Neural-network predictions (not simulated directly)

Crystal & Space group & System & Theory & Remark & Result \\
\hline
orthorhombic BaGeO$_3$ & - & Nd at the Ba position, at the defect's most favorable μ limit & ML-r²SCAN with HSE06 band edges & further charges may be stable & formation energy with Fermi level in mid gap -0.37 eV \\
Ti$_3$Cd$_2$NiPd & Pmmm, No. 47 & - & ML-r²SCAN & - & formation energy -0.24 eV per atom \\
(0001)-oriented MnPtRhO$_6$ surface & P$\bar{3}$1c, No. 163 & - & ML-r²SCAN & - & work function 6.78 eV \\
amorphous germanium-arsenic-selenium (12 at.% Ge, 28 at.% As and 60 at.% Se) & - & - & ML-r²SCAN+rVV10 & a learned potential made the glass & Young's modulus 14.8 GPa \\
BaTe$_2$ & I4/mcm, No. 140 & N at the Te position & ML-r²SCAN+rVV10 with HSE06 band edges & further charges may be stable & transition level above valence band (0/-1) 0.24 eV \\
K2HgGeS4 & Pc & Tm on Hg's site & ML-r²SCAN with HSE06 band edges & further charges may be stable; 4f levels left out & transition level above valence band (+1/0) 2.40 eV \\
cubic barium fluoride (111)/chalcopyrite CaGeN$_2$(001) heterojunction & - & - & ML-r²SCAN+rVV10 with HSE06 band edges & - & valence offset (film less substrate) -4.50 eV \\
Fr2K5O2Cl3 & I4/mmm & - & ML-HSE06 & - & predicted band gap 2.10 eV \\
TaNb$_8$Mo$_3$S$_{24}$ & Cm, No. 8 & - & ML-r²SCAN+rVV10 & - & formation energy -1.17 eV per atom \\
Ca3AgAu3 & Imm2 & - & ML-r²SCAN & - & predicted band gap 0.00 eV \\
Li$_2$MgHgP$_2$ & I$\bar{4}$2d, No. 122 & - & ML-r²SCAN & - & bulk modulus 58 GPa \\
Dy$_2$PdGe & P2$_1$/m, No. 11 & - & ML-r²SCAN & - & plasma frequency 1.82 eV \\
amorphous B85Ge15 oxide & - & - & ML-r²SCAN+rVV10 & a learned potential made the glass & density 2.21 g/cm³ \\
ordered Mg$_{0.5}$Zn$_{0.5}$Te & P$\bar{4}$m2, No. 115 & - & ML-r²SCAN & - & bulk modulus 42.9 GPa \\
K$_2$Co(C$_2$S$_4$)$_2$·6H$_2$O & P2$_1$/c, No. 14 & - & ML-r²SCAN+U+rVV10 & - & hole mass 10.2 m_e \\
cubic perovskite MgSnO$_3$ & - & interstitial Mg diffusion, ion charge: 2, path: the easiest & ML-r²SCAN on a learned potential's paths & - & migration barrier 0.79 eV \\
CsCaAlF$_6$ & Imma, No. 74 & F-on-Ca antisite & ML-HSE06 & further charges may be stable & transition level above valence band (0/-1) 2.10 eV \\
a-Si-La-Mg-O (cation ratio Si:La:Mg = 75:20:5) & - & - & ML-r²SCAN & a learned potential made the glass & predicted gap with tail states 4.48 eV \\
CaCeReH$_6$ & F$\bar{4}$3m, No. 216 & - & ML-HSE06 & - & predicted band gap 2.74 eV \\
PbGe$_{0.5}$Hf$_{0.5}$O$_3$–potassium niobate heterointerface, (001) orientation, at the in-plane lattice constant of Ca$_{0.5}$Pb$_{0.5}$SnO$_3$ & - & - & an ML model of a dielectric-dependent hybrid + SOC & this method failed a lab check & hole barrier from the first layer into the second 0.63 eV \\
Cr3Pt on amorphous ZrO2 & - & - & ML-r²SCAN & a learned potential made the glass; this method failed a lab check & effective work function 4.26 eV \\
KMg5SnP5 & P63mc & - & ML-r²SCAN & - & shear modulus 26.2 GPa \\
(011)-oriented FeTiGe surface & Fddd, No. 70 & - & ML-r²SCAN & - & work function 4.02 eV \\
C6H4N2S4 & P21/c & - & ML-r²SCAN+rVV10 & - & predicted band gap 2.14 eV \\